Surrogate-model predictions

- α-Al2O3 (R-3c), C on Al's site next to P on Al's site: estimated HSE binding energy for C_Al^- + P_Al^0 → (C_Al–P_Al)^- (positive if bound) 2.86 eV
- wurtzite gallium(III) nitride, Sn-Ti pair (Sn_Ga–Ti_Ga): surrogate HSE binding energy for Sn_Ga^+ + Ti_Ga^+ → (Sn_Ga–Ti_Ga)^2+ (positive if bound) -0.42 eV
- sinoite (disilicon dinitride oxide), F-Ti pair (F_N–Ti_Si): ML-estimated HSE binding energy for EF at the CBM (positive if bound) -0.59 eV
- α-quartz silicon dioxide (P3_221), Ge-Cu pair (Ge_Si–Cu_i): ML-predicted HSE binding energy for Ge_Si^0 + Cu_i^- → (Ge_Si–Cu_i)^- (positive if bound) 1.75 eV
- c-indium sesquioxide, Zn-vacancy pair (Zn_In–V_O): ML-estimated HSE binding energy for Zn_In^- + V_O^2+ → (Zn_In–V_O)^+ (positive if bound) 1.44 eV
- HZO (HfZrO4) (Pc), Fe-Hf pair (Fe_Zr–Hf_Zr), an ordered alloy: estimated HSE binding energy for Fermi level at the host's own trapped hole's level (positive if bound) 0.04 eV
- sphalerite zinc(II) selenide, Fe-Na pair (Fe_Zn–Na_i): ML-estimated HSE binding energy for Fe_Zn^0 + Na_i^+ → (Fe_Zn–Na_i)^+ (positive if bound) 0.15 eV
- m-hafnium dioxide, vacancy-Cu pair (V_O–Cu_i): surrogate HSE binding energy for Fermi level at the host's own trapped hole's level (positive if bound) -1.09 eV
- cubic Sc2O3 (Ia-3), P on O's site next to Zn on Sc's site: ML-estimated HSE binding energy for EF at midgap (positive if bound) 1.51 eV
- rutile germanium oxide, In-Cr pair (In_Ge–Cr_i): surrogate HSE binding energy for In_Ge^- + Cr_i^+ → (In_Ge–Cr_i)^0 (positive if bound) 0.64 eV
- wurtzite AlN (P63mc), Zn on Al's site next to Zr on Al's site: estimated HSE binding energy for neutral defects (positive if bound) 4.36 eV
- baddeleyite (zirconium oxide), Al-Zn pair (Al_Zr–Zn_Zr): ML-estimated HSE binding energy for neutral defects (positive if bound) 1.29 eV
- zinc-blende SiGe, S-Sb pair (S_Si–Sb_Ge), an ordered alloy: ML-estimated HSE binding energy for neutral defects (positive if bound) 0.8 eV
- beta-Si3N4 (P63/m), As on Si's site next to Na on Si's site: surrogate HSE binding energy for neutral defects (positive if bound) 4.2 eV
- diamond cubic silicon, N-Fe pair (N_Si–Fe_i): ML-HSE binding energy for EF at the CBM (positive if bound) 1.14 eV
- cuprite dicopper oxide, C-In pair (C_O–In_Cu): ML-HSE binding energy for neutral defects (positive if bound) 1.52 eV